Machine-learning estimates, not calculations

compound; theory; remark; ideal work of separation [J/m^2]
cubic MgAl2O4 (110) covered by orthorhombic SrZrO3 (001); ML-predicted r²SCAN+rVV10; -; 2.7
triclinic In4Sn3O12 (001) covered by cubic Co2MnSi (211); ML-predicted r²SCAN+rVV10; this method failed a lab check: work of separation; 2.26
tetragonal LaCuOS (001) covered by trigonal CuScS2 (11-20); ML-predicted r²SCAN+rVV10; -; 1.2
tetragonal LaOBr (001) covered by L21 Co2FeAl (110); ML-predicted r²SCAN+rVV10; this method failed a lab check: work of separation; 0.36
cubic BaO (100) covered by tetragonal CuMnAs (001); ML-predicted r²SCAN+rVV10; this method failed a lab check: work of separation; 1.22
monoclinic SrBi2O4 (100) covered by tetragonal HfO2 (001); ML-predicted r²SCAN+rVV10; -; 0.61
monoclinic Cu2SiS3 (010) covered by cubic CsBr (100); ML-predicted r²SCAN+rVV10; -; 0.3
Fd-3m LuIr2(110) on P-3m1 Mg3Nb6O11(11-20); ML-predicted r²SCAN+rVV10; this method failed a lab check: work of separation; 2.58
γ′-Cu3Al (100) covered by cubic Ni3Ge (110); ML-predicted r²SCAN+rVV10; -; 3.91
hcp Lu (0001) covered by hexagonal Ti2AlC (0001); ML-predicted r²SCAN+rVV10; -; 3.32
orthorhombic Ru2Si (010) covered by cubic YZn (110); ML-predicted r²SCAN+rVV10; -; 3.53
Mg (0001)/Sr-terminated SrMoO3 (001) interface; ML-predicted r²SCAN+rVV10; this method has passed no lab check, and failed one on pairs that react; 0.87
tetragonal Hf2Si (001) covered by fcc Au (100); ML-predicted r²SCAN+rVV10; -; 4.48
cubic CaS (100) covered by fcc Pb (111); ML-predicted r²SCAN+rVV10; this method failed a lab check: work of separation; 0.44
L12 HfIr3 (100) covered by orthorhombic MoP2 (111); ML-predicted r²SCAN+rVV10; -; 4.44
orthorhombic Mg2SiO4 (100) covered by orthorhombic LaOS (110); ML-predicted r²SCAN+rVV10; -; 1.36
rhombohedral NaInS2 (10-14) covered by bcc Cs (100); ML-predicted r²SCAN+rVV10; this method failed a lab check: work of separation; 0.63
orthorhombic PbBr2 (001) covered by cubic YSe (100); ML-predicted r²SCAN+rVV10; this method failed a lab check: work of separation; 0.61
hexagonal SrPd5 (10-10) covered by cubic TiRu (100); ML-predicted r²SCAN+rVV10; -; 5.03
Fm-3m Ir(110) on Pm-3m NbIr3(100); ML-predicted r²SCAN+rVV10; -; 5.94
tetragonal MnPd (110) covered by fcc Cu (111); ML-predicted r²SCAN+rVV10; -; 3.01
α-Pt2Si (100) covered by orthorhombic ScGe2 (010); ML-predicted r²SCAN+rVV10; -; 2.99
fcc Pd (100) covered by hexagonal Ni3N (10-11); ML-predicted r²SCAN+rVV10; -; 3.75
Pm-3n Nb3Au(100) on Pnma Sb2S3(100); ML-predicted r²SCAN+rVV10; this method failed a lab check: work of separation; 2.8
Pm-3m Ni3Si(100) on I4/mcm Ir3Si(001); ML-predicted r²SCAN+rVV10; -; 5.63
P-3m1 MgAl2C2(0001) on Fm-3m PbS(100); ML-predicted r²SCAN+rVV10; -; 0.83
cubic YPt3 (111) covered by hexagonal C (0001); ML-predicted r²SCAN+rVV10; -; 0.69
I4/mcm Hf2Si(101) on C2/c Ta2O5(110); ML-predicted r²SCAN+rVV10; this method failed a lab check: work of separation; 2.08
R-3m Sb(01-15) on Im-3m Fe(110); ML-predicted r²SCAN+rVV10; -; 2.3
β-NaN3 (01-12) covered by monoclinic NbSe3 (10-1); ML-predicted r²SCAN+rVV10; this method failed a lab check: work of separation; 0.25
tetragonal CrO2 (100) covered by face-centered cubic Ni (100); ML-predicted r²SCAN+rVV10; -; 1.89
trigonal SrMg2N2 (0001) covered by cubic Li2S (111); ML-predicted r²SCAN+rVV10; -; 0.64